Learned estimates of DFT results for possibly hypothetical materials.

[ML-DFT (r2SCAN)] AlGaN2(0001) contacted by ZrRu: γ_int = 1.5 J/m2